Throughout this document, values are a machine-learned model's estimates of what the named functional would produce, not calculations or measurements. Some random noise has been added.

Using surrogate HSE06, we find that the defect-pair binding energy for Ti at an interstitial site with an extra Pd atom between lattice sites as its nearest neighbour in SiC (F-43m) (remark: all defects neutral) is 2.6 eV.
Modelling a complex of one Ti atom adsorbed on the sheet and an extra F atom on the monolayer at nearest-neighbour separation in monolayer WS2 with surrogate HSE06, one finds that the neutral complex binding energy is 5.3 eV.
With the surrogate HSE06 functional, the binding energy (neutral pair relative to its separate neutral parts, positive if bound) for monolayer MoS2 containing the H adatom and one F atom in place of a host S atom as nearest neighbours works out to about 1.0 eV.
For the binding energy (drop in energy from two distant neutral defects to one neutral pair) for Y substituting for C adjacent to a substitutional Pd atom in diamond, the surrogate HSE06 value is 2.2 eV.
Surrogate HSE06 | LaAlO3 (R-3c) in which an empty O lattice site has captured the Ru_i defect | neutral-state binding energy | about 2.76 eV
According to surrogate HSE06, the neutral-pair binding energy (positive when the pair is more stable than its separate neutral parts) for one vanadium atom in place of a host Mo atom immediately neighbouring a single Ti atom replacing Mo in bulk 2H-MoS2 equals about 0.0 eV.
In the case of an adsorbed H atom and a single Ga atom replacing W in adjacent positions in the monolayer WSe2 lattice (remark: all defects neutral), the defect-pair binding energy from surrogate HSE06 is 1.6 eV.
System: the N_i defect next to Bi occupying one P site in zinc-blende GaP; functional: surrogate HSE06; defect-pair binding energy (all species neutral, positive for attraction): about 0.1 eV.
The predicted defect binding energy (pair and separate parts all uncharged, positive means bound) for a single C atom replacing W and the Se vacancy side by side in WSe2 (P63/mmc), using surrogate HSE06, is about 2.0 eV.
System: a complex of the P_Mo substitutional defect and the Na adatom at nearest-neighbour separation in monolayer MoS2 (remark: all defects neutral); functional: surrogate HSE06; defect-defect binding energy: 2.6 eV.
The surrogate HSE06 number for the pairwise binding energy of GeO2 (P42/mnm) with an interstitial vanadium atom sitting right next to an interstitial Cu atom (remark: all defects neutral) is 0.61 eV.
The short answer is that the surrogate HSE06 pairwise binding energy for Bi occupying one S site paired with the Hf_Mo substitutional defect at nearest-neighbour distance in monolayer MoS2 (remark: all defects neutral) is 0.7 eV.
Checked the surrogate HSE06 neutral-pair binding energy for N on the As sublattice immediately neighbouring interstitial Fe in AlAs (F-43m) and got 1.09 eV.
With exchange and correlation described by surrogate HSE06, the neutral-pair binding energy (positive when the pair is more stable than its separate neutral parts) for Sc at an interstitial site and As substituting for O on neighbouring sites in rutile TiO2 is 0.8 eV.
